Estimates for ideal, clean interfaces

With ML-predicted r2SCAN+rVV10, we obtain for cubic YPd3(111) grown on β-TeO3(0001) (remark: this method failed a lab check: work of separation) an interfacial work of separation of 3.75 J m-2.